Source of all values: a machine-learned model estimating the named method's output, not calculations or measurements. Some random noise has been added.

What does ML-predicted r2SCAN give for the dopant segregation energy (positive if the dopant prefers the semiconductor interior to every interface site) of the Zn-on-Si substitution at the buried interface of ScNi2Ga (relaxed from COD 1523490)-covered Si(110) (remark: an idealized interface)? -2.1 eV.
In the ML-predicted r2SCAN description of a substitutional C atom at the interface that SiGe(110) forms with Zr5Ge3 (Mn5Si3 type) (remark: an idealized interface), the segregation energy (energy change on moving the dopant from inside the semiconductor to its most stable interface site) is -1.8 eV.
With exchange and correlation described by ML-predicted r2SCAN, the best-site segregation energy for one Bi atom in place of a host Ge atom at an interface site in the alpha-FeSi2 (tetragonal)/Ge(001) stack (remark: an idealized interface) is -1.2 eV.
Modelling Fe at an interstitial site at the Ge(001) face beneath a layer of RhSi (remark: an idealized interface) with ML-predicted r2SCAN, one finds that the segregation energy (minimum dopant energy over interface sites minus its energy within the semiconductor) is -2.7 eV.
For a system consisting of a single Al interstitial in the interfacial region of CoSi2/SiGe(110) (remark: an idealized interface), the ML-predicted r2SCAN segregation energy (best interface site versus semiconductor bulk, negative values favour pile-up) is -2.25 eV.
If you need the solute segregation energy (energy with the dopant at its preferred interface site less that with it in the semiconductor) for Te on a host lattice site at the interface of Au2Ga on Si(110) (remark: an idealized interface), ML-predicted r2SCAN gives -1.9 eV.
Method: ML-predicted r2SCAN; property: interface segregation energy (lowest-energy interface site minus semiconductor bulk site); structure: a single Te atom replacing Si at the interface of Li on Si(001) (remark: an idealized interface); value: about -4.17 eV.
At the ML-predicted r2SCAN level, the dopant segregation energy (best interface site relative to the semiconductor interior, negative if the interface is preferred) for P substituting for Si at an interface site in the Zn/Si(111) stack (remark: an idealized interface) is -1.2 eV.
According to ML-predicted r2SCAN, the dopant segregation energy (positive if the dopant prefers the semiconductor interior to every interface site) for Ga occupying one Si site at the junction of W and SiGe(110) (remark: an idealized interface) equals -0.3 eV.
[ML-predicted r2SCAN] The segregation energy per dopant atom for an interstitial vanadium atom sitting between the GdSi2 (ThSi2 type) film and the Si(110) surface (remark: an idealized interface) is -2.66 eV.
